Calculated results with some random noise added

Compound	Space group	System	Functional	Remark	Result
WS2	P63/mmc	N migration by the interstitial mechanism, bulk 2H, charge 0, unpaired electrons: 1	approximate HSE	-	E$_{m}$ in the (0 0 1) plane 2.91 eV
zinc blende AlAs	#216	migration of the N$_{As}$–V$_{As}$ pair, charge state +1	approximate r²SCAN	-	energy barrier for three-dimensional migration 3.58 eV
diamond-cubic Si	#227	interstitial Zr diffusion, charge state +1, unpaired electrons: 3	approximate r²SCAN	If the spin changes on the way, to 1 unpaired electrons, the barrier in r2SCAN could be as low as 2.15 eV; If the spin changes on the way, to 1 unpaired electrons, the barrier in HSE06 could be as low as 2.20 eV	energy barrier for three-dimensional migration 2.46 eV
θ-Al$_{2}$O$_{3}$	#12	interstitial Cu diffusion, charge state +1	approximate r²SCAN	-	migration energy along [0 1 0] 0.25 eV
MgO	Fm-3m	B migration by the interstitial mechanism, rock-salt, charge +3	approximate r²SCAN	-	energy barrier for three-dimensional migration 2.42 eV
fcc Au	#225	migration of the Mo$_{Au}$–V$_{Au}$ pair	approximate r²SCAN	-	energy barrier for three-dimensional migration 1.02 eV
CdTe	F-43m	Hf migration by the interstitial mechanism, zinc-blende, charge +4	approximate r²SCAN	-	energy barrier for three-dimensional migration 1.97 eV
bcc Mo	#229	migration of the In$_{Mo}$–V$_{Mo}$ pair	approximate r²SCAN	-	energy barrier for three-dimensional migration 1.29 eV
α-quartz GeO$_{2}$	#152	interstitial C diffusion, charge state 0	approximate HSE	-	migration energy along [0 0 1] 2.83 eV
monoclinic HfO$_{2}$	#14	interstitial Pd diffusion, charge state +2	approximate r²SCAN	-	E$_{m}$ in the (1 0 0) plane 3.97 eV
α-quartz SiO$_{2}$	#154	interstitial Mg diffusion, charge state +2	approximate r²SCAN	-	migration energy along [0 0 1] 0.06 eV
zircon-type HfSiO$_{4}$	#141	migration of the F$_{O}$–V$_{O}$ pair, charge state +3	approximate r²SCAN	The guest and the vacancy have formal charges of one sign, so they may repel, and be kept together only by the definition; The r2SCAN search in 324 sites also met a path whose top is at only about 1.7 eV	energy barrier for three-dimensional migration 2.5 eV